Note: every value here is a machine-learned estimate of the named method's result; none was calculated or measured. Some random noise has been added.

In the case of the Se_N substitutional defect with interstitial Cr as its nearest neighbour in wurtzite AlN, the neutral complex binding energy from ML-estimated HSE06 is 0.01 eV.
Using ML-estimated r2SCAN, we find that the relaxed separation energy per unit area for Sr-ended orthorhombic perovskite-type SrZrO3(101) coated with Cu(111), with O at 1/4 monolayer coverage at the boundary (remark: not checked against measurements) is 1.28 J/m2.
For the binding energy (cost of moving the two defects far apart, all species neutral) of germanium containing O at an interstitial site and a substitutional F atom as nearest neighbours, ML-estimated HSE06 yields about 2.0 eV.
The ML-estimated HSE06 result for the cluster binding energy (isolated neutral vacancy and dopants minus the neutral cluster) of the vacancy-centred Be3PV cluster in germanium is about 3.3 eV.
The ML-estimated r2SCAN+rVV10 number for the work of separation (relaxed separated slabs minus the joined interface, per unit area, with the impurity on its preferred side) of an overlayer of Rh(111) on CoSi(001) (FeSi structure) with 5.2e14 Al atoms per square centimetre at the buried interface (remark: this method has passed no lab check, and failed one on pairs that react) is 3.5 J/m².
